Output of a DFT surrogate for real and hypothetical materials (not simulated directly)

When CoCrO₈P₂ (space group C2/m) (at 300 K) is calculated with ML-r2SCAN+U, the lattice thermal conductivity is 10.2 W/(m·K).
We ran ML-r²SCAN on O₈PVY₂ (space group I4̄m2) (at 300 K) and found that its lattice thermal conductivity is 9.5 W/(m·K).